La2TeS2 (space group P-3m1) by ML-r2SCAN+rVV10 -> predicted gap slope with log volume 0.22 eV
BaLaCuSbO6 (space group Pc) by ML-r2SCAN -> predicted band gap with spin-orbit coupling 1.11 eV
Rh2AuGe4 (space group No. 166) by ML-r2SCAN -> permittivity at 633 nm (ε1) -3.2
Ag2Ga2SeTe3 (space group No. 5), neutral missing tellurium atom, Te-rich limit by ML-r2SCAN -> change of net moment 0.00 μB
Ag5AuSe4 (space group No. 12) by ML-r2SCAN -> interband ε2 (1.25 eV) 10.9
amorphous SiTaOxNy (Si:Ta = 76:24, O:N = 62:38) by ML-r2SCAN+rVV10 (remark: a learned potential made the glass) -> mean bond length 1.787 Å
YZr2Pd9 (space group P4/mmm) by ML-r2SCAN -> interband ε2 (1 eV) 3.48
Sm2ZnTiO6 (space group No. 14), 300 K by ML-r2SCAN -> lattice thermal diffusivity 1.39 mm²/s